## CdGeNa$_{2}$Se$_{2}$Te$_{2}$ (space group C2), $\mathrm{H_{i}}$ center, growth conditions giving the lowest defect formation energy
ML-r2SCAN+rVV10 with HSE06 band edges results
remark: further charges may be stable
formation energy with Fermi level in mid gap: 1.45 eV

## Ba$_{3}$OSe$_{2}$ (space group C2/c), Ba vacancy hopping, ion charge: 2, path: the easiest
ML-r2SCAN on a learned potential's paths results
migration barrier: 0.98 eV

## NaO$_{3}$RaTl (space group C2/c)
ML-DFT (r2SCAN) results
hole mass: 2.67 m_e

## SiPd12Bi3 (space group P4/mmm)
ML-DFT (r2SCAN) results
shear modulus: 33.2 GPa

## AlPTeZn (space group R3m), Te hopping between interstitial positions, path: the easiest
ML-r2SCAN+rVV10 on a learned potential's paths results
migration barrier: 0.40 eV

## CoFeTe2 (space group Pc, #7)
ML-r2SCAN and r2SCAN+rVV10 results
static dielectric constant: 15.2

## Br$_{5}$CaK$_{2}$Na (space group Cmc2$_{1}$)
ML-r2SCAN+rVV10 results
predicted band gap: 4.82 eV

## As$_{2}$S$_{7}$Sr$_{10}$ (space group Pnnm)
ML-DFT (r2SCAN) results
bulk modulus: 43.8 GPa

## R$\bar{3}$c InF$_{3}$(10$\bar{1}$4)/F$\bar{4}$3m GaSb(110) junction
ML-r2SCAN+rVV10 with HSE06 band edges results
valence offset (film less substrate): -5.80 eV

## B$_{2}$SmTi$_{2}$ (space group Fddd)
ML-DFT (r2SCAN) results
shear modulus: 68 GPa

## Ga2Ge3Mo3Ir8 (space group Pm), (10-5) surface
ML-DFT (r2SCAN) results
work function: 4.84 eV

## Sn$_{3}$Ti$_{2}$ (space group Fmmm)
ML-DFT (r2SCAN) results
predicted band gap: 0.00 eV

## Pb$_{0.5}$Sr$_{0.5}$TiO$_{3}$/BiLuO$_{3}$ heterojunction, (001) orientation, at the in-plane lattice constant of KTaO$_{3}$
an ML model of a dielectric-dependent hybrid with spin–orbit coupling results
remark: this method failed a lab check
electron barrier from the first layer into the second: 1.15 eV

## Hf$_{3}$O$_{8}$Ti (space group R$\bar{3}$m), (10$\bar{1}$4) face
ML-DFT (r2SCAN) results
surface energy: 1.09 J/m2

## a-SiO$_{2}$/a-HfO$_{2}$ interface with PaO_x interlayer (Pa dose 3.6×10¹⁴ cm⁻²)
ML-DFT (r2SCAN) results
remark: a learned potential made the glass; this method failed a lab check; the HfO2 is largely crystalline
threshold shift: -0.213 V

## Fm$\bar{3}$m Al(111)/I4/mmm Ba$_{2}$PbO$_{4}$(001) Schottky contact
ML-r2SCAN+rVV10 with HSE06 band edges results
remark: this method failed a lab check
electron barrier: -0.17 eV

## CuB2(P2O7)2 (space group P21/c)
ML-r2SCAN+U and HSE06 results
static dielectric constant: 4.72

## FrGa(SO4)2 (space group P-3), temperature: 300
ML-DFT (r2SCAN) results
mean lattice thermal conductivity with one isotope of each element at 300 K by the Boltzmann equation in r2SCAN: 1.78 W/(m K)

## aubertite (CuAl(SO$_{4}$)$_{2}$Cl·14H$_{2}$O)
ML-r2SCAN+U results
predicted band gap: 2.65 eV

## V2O5 (space group C2/c), (111) surface
an ML model of the study of adsorption in HSE06+D4 (starting from r2SCAN's structures) results
adsorption energy of F by HSE06+D4: 1.61 eV

## LiGe2Sb3 (space group Cmc21)
ML-r2SCANh results
electronic permittivity: 13.5

## LiInTeS (space group Cc), F on S's site
an ML model of the study of a defect (r2SCAN, against HSE06's band edges) results
remark: further charges may be stable
defect's formation energy in mid-gap, under the growth that favours it: 1.55 eV

## NH$_{4}$Mo$_{5}$S$_{10}$·2NH$_{3}$ (space group Pm)
ML-rev-vdW-DF2 results
formation energy: -0.61 eV/atom

## P-6m2 MoP(10-11) on P-3m1 Pr2O2Se(0001)
ML-r2SCAN+rVV10 with HSE06 band edges results
remark: this method failed a lab check; 4f levels left out
electron barrier: 1.25 eV

## CuPt$_{3}$Ti$_{8}$ (space group P4/mmm)
ML-DFT (r2SCAN) results
plasma frequency: 3.78 eV

## B2O3 (space group R-3c), (11-26) surface
ML-r2SCAN+U results
surface energy: 0.33 J/m2

## Au$_{4}$Ga$_{7}$La$_{3}$ (space group C2/m)
ML-DFT (r2SCAN) results
phonon-limited resistivity at 300 K: 59 μΩ cm

## Ga(010)/BP(110)
ML-r2SCAN+rVV10 results
remark: this method failed a lab check
work of separation: 1.85 J/m²

## CsKO$_{4}$Sc$_{2}$ (space group P2$_{1}$)
ML-r2SCAN+rVV10 results
formation energy: -2.97 eV/atom

## Al$_{3}$BCa$_{4}$CrGeO$_{14}$ (space group P1)
ML-r2SCAN+U results
predicted band gap: 2.09 eV

## Hg$_{0.5}$Zn$_{0.5}$S$_{0.4375}$Te$_{0.5625}$/In$_{0.875}$Al$_{0.125}$As$_{0.8125}$P$_{0.1875}$ heterojunction, (001) orientation, at the in-plane lattice constant of GaSb
ML-HSE06 with spin–orbit coupling results
remark: this method failed a lab check
hole barrier from the first layer into the second: -0.03 eV

## Zn0.375Cd0.625S/AlP on ZnS(001)
ML-HSE06 with spin–orbit coupling results
remark: this method failed a lab check
hole barrier from the first layer into the second: -0.49 eV